Ca2Mn3TeO10 in P1, (1-10) surface / ML-r²SCAN+rVV10 / ionization potential (IP) 5.23 eV
MgInGeAs3 in Cm, (010) surface / ML-r2SCAN / ionization potential (IP) 5.21 eV
RbAg3Se2(0001) surface in P-3m1, #164 / ML-r2SCAN / ionization potential (IP) 3.42 eV
Ba4P2S(010) surface in Cc, #9 / ML-r2SCAN / ionization potential (IP) 3.04 eV
SmLiS2(01-12) surface in R-3m, #166 / ML-r2SCAN (remark: 4f levels left out) / ionization potential (IP) 5.66 eV
Mg2TiTcO6(100) surface in P21/c, #14 / ML-r2SCAN / ionization potential (IP) 4.97 eV
C21H17NO(001) surface in P21, #4 / ML-r2SCAN / ionization potential (IP) 5.09 eV
Sr3GeO5 in P4/ncc, (101) surface / ML-r2SCAN / ionization potential (IP) 4.69 eV
Nb2TeSe3I4 in P1, (100) surface / ML-r²SCAN+D4 / ionization potential (IP) 5.43 eV
SrPdF4(102) surface in I4/mcm, #140 / ML-r2SCAN / ionization potential (IP) 5.94 eV
SiSe4 in Iba2, (010) surface / ML-r2SCAN / ionization potential (IP) 5.58 eV
LiF(10-10) surface in P63mc, #186 / ML-r2SCAN / ionization potential (IP) 8.24 eV
Ba4V3F23(010) surface in Cc, #9 / ML-r2SCAN / ionization potential (IP) 8.74 eV
AgSnF5(101) surface in C2/c, #15 / ML-r2SCAN / ionization potential (IP) 7.42 eV
La3CrSi6O18(40-1) surface in C2/m, #12 / ML-r2SCAN / ionization potential (IP) 5.62 eV
HgBe4Te5(101) surface in I-4m2, #119 / ML-r2SCAN / ionization potential (IP) 5.38 eV